Estimated by a model fitted to DFT

4H-SiC, Ga_Si-Ni_i pair | ML-HSE06 (remark: shallow levels aren't counted) | transition level for 0/-1 relative to the VBM: 1.71 eV